Surrogate-model predictions

Q: What does ML-predicted HSE06 give for a complex of substitutional tungsten on the gallium sublattice and interstitial hydrogen in wurtzite GaN?
A: The pair binding energy for a Fermi level at mid-gap is 0 eV.

Q: What does estimated HSE06 give for Al at a site normally held by Hf next to K at a site normally held by Hf in monoclinic HfO2 (P21/c) (remark: shallow levels aren't counted)?
A: The E_C − ε(-2/-3) is 3.22 eV.

Q: What does estimated HSE06 give for C substituting for Zn and a single H interstitial side by side in wurtzite ZnO (remark: shallow levels aren't counted)?
A: The ε(+3/+1) measured down from the conduction band edge is 1.04 eV.

Task: estimate the ML-estimated HSE06 result for a single Fe interstitial and Ag on the C sublattice side by side in 4H-SiC.
Answer: defect-pair binding energy for Ag_C(-1) + Fe_i(0) → Ag_C–Fe_i(-1) 2.08 eV

Task: estimate the surrogate HSE06 result for the Zn_Si substitutional defect immediately neighbouring an interstitial Cl atom in diamond cubic Si (Fd-3m) (remark: shallow levels aren't counted).
Answer: thermodynamic +1/0 level above the valence band 0.2 eV

Q: What does estimated HSE06 give for a nearest-neighbor pair of the oxygen vacancy and zinc in place of one indium atom in cubic In2O3?
A: The charge-conserving binding energy for Zn_In(-1) + v_O(+2) → Zn_In–v_O(+1) is 1.44 eV.

Q: What does estimated HSE06 give for a nearest-neighbor pair of W on the B site and Ti on the B site in h-BN (P63/mmc) (remark: shallow levels aren't counted)?
A: The 0/-1 ionization level above the VBM is 4.53 eV.

Q: What does ML-estimated HSE06 give for a nearest-neighbor pair of Se replacing an O atom and P substituting for Si in α-quartz SiO2?
A: The binding energy of the +2 complex is -1.09 eV.

Task: estimate the ML-estimated HSE06 result for the Te_O substitutional defect directly beside the Hf-on-Ga substitution in β-Ga2O3.
Answer: pair binding energy for a Fermi level at mid-gap -0.25 eV

Q: What does surrogate HSE06 give for chlorine at an oxygen site next to a Nb_Mg substitution in rock-salt MgO?
A: The energy lowering upon pairing, Cl_O(+1) + Nb_Mg(+1) → Cl_O–Nb_Mg(+2) is -0.3 eV.

Q: What does ML-hybrid DFT (HSE06) give for vanadium migration by the interstitial mechanism in GeO2 (P3121) (α-quartz, charge 0)?
A: The migration barrier is 0.76 eV.

Task: estimate the ML-estimated HSE06 result for a vanadium interstitial neighboring yttrium replacing zirconium in monoclinic zirconium dioxide.
Answer: binding energy E_b for Y_Zr′ + vanadium_i^{•} ⇌ (Y_Zr-vanadium_i)^{×} (positive means attraction) 0.42 eV

Task: estimate the ML-HSE06 result for Ti on In's site next to interstitial Ni in zinc-blende InP.
Answer: energy released by the reaction Ti_In(+1) + Ni_i(+1) → Ti_In–Ni_i(+2) -0.23 eV

Task: estimate the estimated HSE06 result for carbon replacing a tungsten atom beside a Br_Se substitution in bulk 2H-WSe2.
Answer: complex binding energy, Br_Se(+1) + C_W(-2) → Br_Se–C_W(-1) 1.18 eV

Q: What does ML-estimated HSE06 give for B on the Al site paired with an Al vacancy in theta-Al2O3?
A: The binding energy (positive if they attract) (B_Al(+1) + v_Al(+1) → B_Al–v_Al(+2)) is 0.14 eV.

Q: What does ML-predicted HSE06 give for Si in place of one Ge atom beside In on the Ge site in diamond-cubic Ge?
A: The defect-pair binding energy for In_Ge(-1) + Si_Ge(0) → In_Ge–Si_Ge(-1) is 0 eV.